These calculated values have been blurred a little, so none is exact.

For the complex formed by phosphorus replacing nitrogen and sulfur replacing nitrogen in wurtzite GaN, the binding energy (positive if they attract) (Fermi level at mid-gap) expected from approximate HSE06 is 0.01 eV.
The entry for Tl in place of Ge or Si at the interface of Si on Si0.75Ge0.25(001) (1.66×10¹⁴ per cm²) (remark: the alloy is an ordered stand-in) records the approximate r2SCAN segregation energy (from the interior of Si) as -0.2 eV.
The approximate r2SCAN data give the segregation energy at the deepest site for a solid solution of fluorine in nickel at a temperature of 700 K as about -1.9 eV.
Approximate r2SCAN | Cu as an interstitial at the interface of Si0.5Ge0.5 on Si(001) (1.69×10¹⁴ per cm²) (remark: another sort of site lies lower; the alloy is an ordered stand-in) | energy relative to the main interface site (in place of Si, in the interior of Si0.5Ge0.5) | about 0.0 eV
At the approximate HSE06 level, the segregation energy (from the interior of Si) for the chlorine interstitial defect at the interface formed by Si₀.₅Ge₀.₅ on the (110) face of silicon (1.19×10¹⁴ per cm²) (remark: the alloy is an ordered stand-in) is about -0.1 eV.
For the transition level above valence band (+1/0) of the complex formed by carbon replacing nitrogen and silicon replacing boron in hexagonal BN, approximate HSE06 yields about 1.44 eV.
Q: What is the approximate r2SCAN+rVV10 work of separation for KPrS₂ (101̄4) on Ca₄P₂O (110)? A: about 0.9 J/m².
What does approximate r2SCAN give for the partition energy (inside Al0.25Ga0.75N less inside GaN) of beryllium substituted for aluminum or gallium at the interface between Al₀.₂₅Ga₀.₇₅N and the GaN(0001) substrate (2.85×10¹⁴ per cm²)? -0.1 eV.
In the case of Fᵢ diffusion in SnO (P4/nmm, tetragonal, q = -1), the upper bound on the migration barrier (in all three dimensions) from approximate r2SCAN is about 1.38 eV.
Density functional theory with approximate PBE0 puts the transition level above valence band (0/-1) for the complex formed by phosphorus replacing silicon and oxygen in an interstitial position in beta-Si₃N₄ at 1.89 eV.
The predicted binding energy (positive if they attract) (between neutral defects) for the complex formed by fluorine replacing oxygen and hydrogen in an interstitial position in c-In₂O₃, using approximate HSE06, is -0.2 eV.
In the approximate r2SCAN description of Li migration by the interstitial mechanism in MoS2 (P63/mmc, bulk 2H, charge +1), the migration barrier (within the (0 0 1) plane) is 0.35 eV.
Within the approximate HSE06 approximation, the binding energy (positive if they attract) (Ge_Zr(+1) + Ta_Zr(+1) → Ge_Zr–Ta_Zr(+2)) for the complex formed by germanium replacing zirconium and tantalum replacing zirconium in baddeleyite (ZrO₂) takes the value -0.03 eV.
The short answer is that the approximate r2SCAN+rVV10 with HSE06 band edges hole barrier from the lower sheet into the upper for monolayer PtSSe stacked on monolayer Mo₀.₂₅W₀.₇₅Se₂ (remark: this method failed a lab check: barrier for holes) is 0.78 eV.
